Properties predicted by machine learning (not simulated directly)

[ML-r²SCAN] NdTi₂Ga₅NiSn (space group Pmmn, no. 59): universal elastic anisotropy index = 0.163
[ML-r²SCAN] Ni₅Al₈ (space group Cm, no. 8): universal elastic anisotropy index = 0.255